Machine-learning estimates, not calculations

Sr₃P₂O₈(0001)/CaMg₂N₂(0001) interface by surrogate r²SCAN+rVV10 -> work of separation 0.6 J/m^2
I41/amd HfSiO4(101) on I-4 BPO4(100) by surrogate r²SCAN+rVV10 -> work of separation 0.4 J/m^2
I4/m Nb5Te4(100) on Cc Cu2SiS3(010) by surrogate r²SCAN+rVV10 (remark: this method failed a lab check: work of separation) -> work of separation 0.6 J/m^2
RbH(110)/ScF₃(110) interface by surrogate r²SCAN+rVV10 -> work of separation 1.4 J/m^2
Pd(100)/tetragonal HfO₂(001) interface by surrogate r²SCAN+rVV10 (remark: this method failed a lab check: work of separation) -> work of separation 1.3 J/m^2
Ti₂GaN(101̄0)/InSb(110) interface by surrogate r²SCAN+rVV10 (remark: this method failed a lab check: work of separation) -> work of separation 1.1 J/m^2
TmTl(111)/WN(0001) interface by surrogate r²SCAN+rVV10 -> work of separation 3.9 J/m^2
Mo₃Si(100)/Ti₃Se₄(101̄0) interface by surrogate r²SCAN+rVV10 -> work of separation 2.3 J/m^2
As(0001)/HgI₂(001) interface by surrogate r²SCAN+rVV10 (remark: this method failed a lab check: work of separation) -> work of separation 0.2 J/m^2
WC(101̄0)/Ge(110) interface by surrogate r²SCAN+rVV10 (remark: this method failed a lab check: work of separation) -> work of separation 2.6 J/m^2
IrO₂(100) covered by Ru(0001) by surrogate r²SCAN+rVV10 (remark: this method has passed no lab check, and failed one on pairs that react) -> work of separation 3.4 J/m^2
Pmmn Ag3Sn(021) on Fm-3m LaTe(100) by surrogate r²SCAN+rVV10 -> work of separation 1.3 J/m^2